We used a machine-learned model to estimate what the named method would give for every value below; these are not calculations or measurements. Some random noise has been added.

When interstitial S paired with one N atom in an interstitial position at nearest-neighbour distance in hafnon, HfSiO4 is treated with ML-estimated HSE06, the binding energy (cost of moving the two defects far apart, all species neutral) is about 2.9 eV.
Our ML-estimated HSE06 estimate of the pair binding energy for LaAlO3 (R-3c) containing the Ti interstitial and Ge on the Al sublattice as nearest neighbours (remark: all defects neutral) is 0.15 eV.
Evaluating the defect-pair binding energy (all species neutral, positive for attraction) for the first-neighbour pair formed by H occupying one O site and Cu at an interstitial site in bixbyite Sc2O3 with ML-estimated HSE06 gives about 2.5 eV.
According to ML-estimated HSE06, the binding energy for a pair of adjacent defects in bixbyite Sc2O3 comprising Cl on the O sublattice and the Ni_Sc substitutional defect (remark: all defects neutral) equals about 2.17 eV.
The pair binding energy (energy of the isolated neutral defects minus that of the neutral pair) obtained with ML-estimated HSE06 for the nearest-neighbour configuration of one B atom in an interstitial position and the V_Cd defect in CdTe is 3.05 eV.
